| formula | symmetry | method | bulk modulus [GPa] |
|---|---|---|---|
| Hf5Al3C | P63/mcm | ML-r2SCAN meta-GGA | 130 |
| Sc5Se2Sn2 | I4_122 | ML-r2SCAN meta-GGA | 74 |
| GePt4 | P4/nbm | ML-r2SCAN meta-GGA | 228 |
| Al3InMgTe6 | Ima2 | ML-r2SCAN+rVV10 | 25.1 |
| Cs4AsO3 | R-3m | ML-r2SCAN+rVV10 | 15.3 |
| Hf4CN3 | I4/mmm | ML-r2SCAN meta-GGA | 273 |
| Al16Mg6Pd7 | Cmmm | ML-r2SCAN meta-GGA | 101 |
| Bi2Fe6K5O16Rh | P2_1/m | ML-r2SCAN+U | 85 |
| CoHfNbSi2 | C2/m | ML-DFT (PBEsol) | 198 |
| AlC2Pa | P4/nmm | ML-r2SCAN meta-GGA | 194 |
| SrZnS2 | P63mc | ML-r2SCAN+rVV10 | 57 |
| SbP3Rh4 | Pnma | ML-DFT (PBEsol) | 191 |